Neural-network predictions for real and hypothetical materials (not first-principles results):

amorphous Ta53Ti27La20 oxide by ML-r2SCAN (remark: a learned potential made the glass) => static dielectric constant ε0 22.3
Cs2LuYSi2S8 (C2) by ML-r2SCAN+rVV10 => effective mass (holes) 2.43 m0